hexagonal PrBr3 (10-10) covered by orthorhombic PtGe2 (010)
functional: ML-r2SCAN+rVV10 with HSE06 band edges
remark: this method failed a lab check; 4f levels left out
electron barrier: 1.23 eV

P63/mcm Zr5Si3(10-10) on Ima2 Ba2In2O5(100)
functional: ML-r2SCAN+rVV10 with HSE06 band edges
remark: this method failed a lab check
electron barrier: -0.14 eV

tetragonal GeO2 (110) covered by cubic LaRu2 (110)
functional: ML-r2SCAN+rVV10 with HSE06 band edges
remark: this method failed a lab check
electron barrier: 0.23 eV

Pm-3m MgPd(111) on Pnma Ca2Si(100)
functional: ML-r2SCAN+rVV10 with HSE06 band edges
remark: this method failed a lab check
electron barrier: 0.40 eV

defect chalcopyrite ZnIn2Se4 (100) covered by cubic HfRu (110)
functional: ML-r2SCAN+rVV10 with HSE06 band edges
remark: this method failed a lab check
electron barrier: 0.55 eV

Pm-3m ScAl3(110) on Pnma InSbS3(001)
functional: ML-r2SCAN+rVV10 with HSE06 band edges
remark: this method failed a lab check
electron barrier: 0.32 eV

Cmcm HfSi2(010) on Fm-3m Na2O(111)
functional: ML-r2SCAN+rVV10 with HSE06 band edges
remark: this method failed a lab check
electron barrier: 1.39 eV

Pm-3m NdCd(110) on F-43m AlP(110)
functional: ML-r2SCAN+rVV10 with HSE06 band edges
remark: this method failed a lab check; 4f levels left out
electron barrier: 0.48 eV

tetragonal Zr3GeO8 (001) covered by fcc Cu (110)
functional: ML-r2SCAN+rVV10 with HSE06 band edges
remark: this method failed a lab check
electron barrier: 1.27 eV

Fm-3m ScSe(100) on R-3m NaYS2(10-14), fit 2
functional: ML-r2SCAN+rVV10 with HSE06 band edges
remark: this method failed a lab check
electron barrier: 0.30 eV

cubic CdS (110) covered by hexagonal Cr2AlC (0001)
functional: ML-r2SCAN+rVV10 with HSE06 band edges
remark: this method failed a lab check
electron barrier: -0.13 eV

orthorhombic Sr2Ge (001) covered by hexagonal Ru (10-10)
functional: ML-r2SCAN+rVV10 with HSE06 band edges
remark: this method failed a lab check
electron barrier: 0.43 eV

I4/mcm Mo5Ge3(101) on I4/m Ga2Te5(121)
functional: ML-r2SCAN+rVV10 with HSE06 band edges
remark: this method failed a lab check
electron barrier: 0.72 eV

orthorhombic NdRhO3 (100) covered by hexagonal Be (0001)
functional: ML-r2SCAN+rVV10 with HSE06 band edges
remark: this method failed a lab check; 4f levels left out
electron barrier: 0.76 eV

bixbyite Dy2O3 (110) covered by TiSi2 (010) [Cmcm]
functional: ML-r2SCAN+rVV10 with HSE06 band edges
remark: this method failed a lab check; 4f levels left out
electron barrier: 1.23 eV

tetragonal Ba3In2O6 (001) covered by tetragonal Ni3P (100)
functional: ML-r2SCAN+rVV10 with HSE06 band edges
remark: this method failed a lab check
electron barrier: -0.18 eV